Cs₂TlRhF₆ (cesium thallium rhodium fluoride) (Fm3̄m) was studied in ML-r2SCAN shifted to the HSE06 gap, where its refractive index at long wavelengths equals 1.70.
Mg₅NpSc₂F₁₅ (magnesium neptunium scandium fluoride) (R3) was studied in ML-r2SCAN shifted to the HSE06 gap, where its refractive index at long wavelengths equals 1.547.
Within ML-r2SCAN shifted to the HSE06 gap, RaCaCu2O4 (I4/mmm) is found to have a refractive index at long wavelengths of 2.45.
Within ML-r2SCAN shifted to the HSE06 gap, Cs₂CuF₄ (cesium copper fluoride) (Cmce) is found to have a refractive index at long wavelengths of 1.527.
Within ML-r2SCAN shifted to the HSE06 gap, K₅TbMo₄O₁₆ (potassium terbium molybdenum oxide) (I4₁/a) is found to have a refractive index at long wavelengths of 1.85.
Within ML-r2SCAN shifted to the HSE06 gap, LiFe(CO₃)₂ (R3̄) is found to have a refractive index at long wavelengths of 1.87.
Within ML-r2SCAN shifted to the HSE06 gap, Cd₃SeS₂ (Cc) is found to have a refractive index at long wavelengths of 2.36.
Within ML-r2SCAN+rVV10 shifted to the HSE06 gap, Na₂CuNp₃Se₆ (sodium copper neptunium selenide) (C2/m) is found to have a refractive index at long wavelengths of 2.80.
Pt(NO₂)₃ (R3m) was studied in ML-r2SCAN shifted to the HSE06 gap, where its refractive index at long wavelengths equals 2.08.
Ba2Ca4N3I3 (P-3m1) was studied in ML-r2SCAN+rVV10 shifted to the HSE06 gap, where its refractive index at long wavelengths equals 2.28.
Within ML-r2SCAN shifted to the HSE06 gap, Mg2V2CuTeO7 (P1) is found to have a refractive index at long wavelengths of 2.22.
Cs2TaBr2Cl4 (I4/mmm) was studied in ML-r2SCAN+rVV10 shifted to the HSE06 gap, where its refractive index at long wavelengths equals 1.92.
Mg4In2Ga2SiP8 (P21/m) was studied in ML-r2SCAN+rVV10 shifted to the HSE06 gap, where its refractive index at long wavelengths equals 2.89.
GdCuTcO6 (Amm2) was studied in ML-r2SCAN+U shifted to the HSE06 gap, where its refractive index at long wavelengths equals 2.35.
BaLaAgS₃ (barium lanthanum silver sulfide) (Pnma) was studied in ML-r2SCAN+rVV10 shifted to the HSE06 gap, where its refractive index at long wavelengths equals 2.42.
SrMnO₂F (C2/m) was studied in ML-r2SCAN+U shifted to the HSE06 gap, where its refractive index at long wavelengths equals 1.90.